{"formula": "cubic VRh3(111)/orthorhombic yttrium orthoaluminate (100), coincidence cell 2", "xc": "ML-r2SCAN+rVV10 with HSE06 band edges", "remark": "this method failed a lab check", "electron barrier [eV]": 3.20}
{"formula": "orthorhombic SrSn(111)/trigonal CaZn2P2(10-11)", "xc": "ML-r2SCAN+rVV10 with HSE06 band edges", "remark": "this method failed a lab check", "electron barrier [eV]": 0.92}
{"formula": "cubic TmTl(111)/orthorhombic InGaN2(100) [wurtzite (11-20)]", "xc": "ML-r2SCAN+rVV10 with HSE06 band edges", "remark": "this method failed a lab check; 4f levels left out", "electron barrier [eV]": -0.04}
{"formula": "tetragonal Ti5Te4(110)/tetragonal calcium hydride bromide (001)", "xc": "ML-r2SCAN+rVV10 with HSE06 band edges", "remark": "this method failed a lab check", "electron barrier [eV]": 1.18}
{"formula": "Fm-3m Ir(110) on Cmc21 Cs2Se3(110)", "xc": "ML-r2SCAN+rVV10 with HSE06 band edges", "remark": "this method failed a lab check", "electron barrier [eV]": 1.10}
{"formula": "Fm-3m Ag(111) on Pbcn MgNb2O6(010)", "xc": "ML-r2SCAN+rVV10 with HSE06 band edges", "remark": "this method failed a lab check", "electron barrier [eV]": 1.21}
{"formula": "cubic triiron silicide (111)/cubic cadmium telluride (110)", "xc": "ML-r2SCAN+rVV10 with HSE06 band edges", "remark": "this method failed a lab check", "electron barrier [eV]": 0.13}
{"formula": "cubic copper(100)/tetragonal InGaAs2(112) [zincblende (110)]", "xc": "ML-r2SCAN+rVV10 with HSE06 band edges", "remark": "this method failed a lab check", "electron barrier [eV]": 0.04}
{"formula": "cubic niobium(110)/cubic SiGe(110)", "xc": "ML-r2SCAN+rVV10 with HSE06 band edges", "remark": "this method failed a lab check", "electron barrier [eV]": 0.64}
{"formula": "Pm-3m ZrIr3(110) on Pbca ZnSb(100)", "xc": "ML-r2SCAN+rVV10 with HSE06 band edges", "remark": "this method failed a lab check", "electron barrier [eV]": 0.57}
{"formula": "cubic lanthanum antimonide (100)/cubic sodium fluoride (100)", "xc": "ML-r2SCAN+rVV10 with HSE06 band edges", "remark": "this method failed a lab check", "electron barrier [eV]": 2.59}
{"formula": "Fm-3m TiN(100) on P63mc InN(10-10)", "xc": "ML-r2SCAN+rVV10 with HSE06 band edges", "remark": "this method failed a lab check", "electron barrier [eV]": -0.75}
{"formula": "cubic LaPb3(100)/cubic lithium antimonide (110), coincidence cell 2", "xc": "ML-r2SCAN+rVV10 with HSE06 band edges", "remark": "this method failed a lab check", "electron barrier [eV]": 0.46}
{"formula": "cubic FeNi3(100)/tetragonal tin monoxide (001)", "xc": "ML-r2SCAN+rVV10 with HSE06 band edges", "remark": "this method failed a lab check", "electron barrier [eV]": -0.10}
{"formula": "cubic silver(111)/cubic sodium bromide (100)", "xc": "ML-r2SCAN+rVV10 with HSE06 band edges", "remark": "this method failed a lab check", "electron barrier [eV]": 2.09}
{"formula": "cubic sodium(110)/tetragonal Ba2OTe(001)", "xc": "ML-r2SCAN+rVV10 with HSE06 band edges", "remark": "this method failed a lab check", "electron barrier [eV]": 0.14}
{"formula": "cubic ThRh3(110)/cubic strontium sulfide (100)", "xc": "ML-r2SCAN+rVV10 with HSE06 band edges", "remark": "this method failed a lab check", "electron barrier [eV]": 0.95}
{"formula": "tetragonal Zr2Ni(110)/cubic magnesium germanide (111)", "xc": "ML-r2SCAN+rVV10 with HSE06 band edges", "remark": "this method failed a lab check", "electron barrier [eV]": 0.06}
{"formula": "tetragonal yttrium disilicide (001)/cubic thorium dioxide (111)", "xc": "ML-r2SCAN+rVV10 with HSE06 band edges", "remark": "this method failed a lab check", "electron barrier [eV]": 2.14}
{"formula": "hexagonal tungsten carbide (10-10)/tetragonal Cu2CdGeTe4(001)", "xc": "ML-r2SCAN+rVV10 with HSE06 band edges", "remark": "this method failed a lab check", "electron barrier [eV]": 0.40}
{"formula": "cubic rhodium silicide (110)/monoclinic Ba2ZnO3(001)", "xc": "ML-r2SCAN+rVV10 with HSE06 band edges", "remark": "this method failed a lab check", "electron barrier [eV]": 1.29}
{"formula": "orthorhombic zirconium disilicide (010)/orthorhombic magnesium tetraboride (101)", "xc": "ML-r2SCAN+rVV10 with HSE06 band edges", "remark": "this method failed a lab check", "electron barrier [eV]": 0.78}
{"formula": "cubic vanadium nitride (100)/cubic aluminum antimonide (110)", "xc": "ML-r2SCAN+rVV10 with HSE06 band edges", "remark": "this method failed a lab check", "electron barrier [eV]": 1.07}
{"formula": "hexagonal tungsten carbide (10-10)/hexagonal YCuO2(10-10)", "xc": "ML-r2SCAN+rVV10 with HSE06 band edges", "remark": "this method failed a lab check", "electron barrier [eV]": 2.47}
{"formula": "cubic yttrium monoselenide (100)/tetragonal zirconium silicate (110)", "xc": "ML-r2SCAN+rVV10 with HSE06 band edges", "remark": "this method failed a lab check", "electron barrier [eV]": 1.00}
{"formula": "cubic TaIr3(111)/hexagonal indium nitride (10-10)", "xc": "ML-r2SCAN+rVV10 with HSE06 band edges", "remark": "this method failed a lab check", "electron barrier [eV]": -0.64}
{"formula": "hexagonal zirconium(10-11)/monoclinic zirconia(110)", "xc": "ML-r2SCAN+rVV10 with HSE06 band edges", "remark": "this method failed a lab check", "electron barrier [eV]": 0.75}
{"formula": "tetragonal indium(101)/cubic gallium phosphide (110), coincidence cell 2", "xc": "ML-r2SCAN+rVV10 with HSE06 band edges", "remark": "this method failed a lab check", "electron barrier [eV]": 1.38}
{"formula": "hexagonal scandium diboride (10-11)/hexagonal SrAgP(0001), coincidence cell 3", "xc": "ML-r2SCAN+rVV10 with HSE06 band edges", "remark": "this method failed a lab check", "electron barrier [eV]": 0.94}
{"formula": "hexagonal carbon(0001)/cubic iridium triantimonide (110)", "xc": "ML-r2SCAN+rVV10 with HSE06 band edges", "remark": "this method failed a lab check", "electron barrier [eV]": 0.80}
{"formula": "Fm-3m Cu(110) on Cmc21 Ca3Ti2O7(100)", "xc": "ML-r2SCAN+rVV10 with HSE06 band edges", "remark": "this method failed a lab check", "electron barrier [eV]": 0.61}
{"formula": "orthorhombic ZrPtGe(001)/tetragonal barium tritelluride (100)", "xc": "ML-r2SCAN+rVV10 with HSE06 band edges", "remark": "this method failed a lab check", "electron barrier [eV]": 0.74}